Estimated by a model fitted to DFT

α-Al2O3 (R-3c), B on Al's site next to a vacancy of O by surrogate HSE06 → binding energy, neutral complex from neutral partners 0.44 eV